crystal & space group & functional & estimated band gap [eV] \\
\hline
rhombohedral Hf2Cr3Zr & R-3m & ML-r²SCAN & 0.0 \\